Rough figures, taken from calculations and perturbed at random.

Entry for amorphous TixHf1−xO2 (x = 0.8) on top of WS2 monolayer (remark: a learned potential made the glass; this method failed its lab check): approximate r2SCAN with hybrid band edges electron barrier = about 0.17 eV.
Using approximate r2SCAN with HSE06 band edges, we find that the electron barrier for In2AsP(001) covered by NiSi2 (remark: this method failed a lab check: a barrier's change between two contacts on one III–V crystal; this method failed a lab check: a barrier's change between two nitrides or other such compounds on Si or Ge) is -0.1 eV.
Approximate r2SCAN+rVV10 with HSE06 band edges | a cubic Ba3SnO(100)/chalcopyrite CaGeN2(001) stack (remark: this method failed a lab check: a barrier's change between two metals on one substrate) | electron barrier | 2.4 eV
The approximate r2SCAN with HSE06 band edges functional places the electron barrier for 3C-SiC(110) covered by Ni5Ga3 (remark: this method failed its lab check) at about 0.73 eV.
Estimated electron barrier for a NaCl-type TbAs(100)/rhombohedral AlF3(11-20) stack (remark: this method failed a lab check: a barrier's change between two metals on one substrate; 4f levels left out) (approximate r2SCAN+rVV10 with HSE06 band edges): 2.93 eV.
In the approximate r2SCAN with HSE06 band edges description of β-Ga2O3(010) covered by Mg (remark: this method failed its lab check), the electron barrier is about 0.01 eV.
The predicted electron barrier for TiSi2 on Si(001), with segregated As (remark: this method failed its lab check), using approximate r2SCAN with HSE06 band edges, is 0.02 eV.
For a face-centered cubic Pt(100)/triclinic HfZrO4(101) [baddeleyite (-101)] stack (remark: this method failed a lab check: a barrier's change between two metals on one substrate), we find the approximate r2SCAN+rVV10 with HSE06 band edges electron barrier to be about 2.6 eV.
Based on approximate r2SCAN+rVV10 with HSE06 band edges, the electron barrier for a face-centered cubic Pt(100)/cubic RbI(100) stack (remark: this method failed a lab check: a barrier's change between two metals on one substrate) is estimated at about 1.7 eV.
